Surrogate-model predictions

formula  space group  system  theory  result
CaF2  -  Si_i, q = 0, fluorite-type  ML-r2SCAN  kinetic barrier to long-range diffusion 0.87 eV
zinc-blende ZnSe  -  interstitial Ru atom with charge +1  ML-predicted r2SCAN  migration energy 0.65 eV
wurtzite GaN  -  P_Ga with a neighbouring V_Ga with charge -1  surrogate r2SCAN  migration enthalpy 3.63 eV
GeO2  P3121  interstitially diffusing H in charge state -1, α-quartz  ML-estimated r2SCAN  rate-limiting migration barrier 0.65 eV
CdTe  F-43m  C migration by the vacancy mechanism, zinc-blende, on Te's site, paired with a vacancy of Te, charge -2  ML-predicted r2SCAN  energy barrier for diffusion (excluding formation) 1.77 eV
Ge  -  vacancy-assisted Cr on Ge sites (with V_Ge) in charge state -1, diamond-cubic  estimated r2SCAN  rate-limiting migration barrier 0.95 eV
TiO2  P42/mnm  interstitial H, q = -1, rutile  ML-HSE06  long-range migration barrier 0.85 eV
MgO  Fm-3m  migration of interstitial As, rock-salt, charge +5  estimated r2SCAN  migration barrier 3.17 eV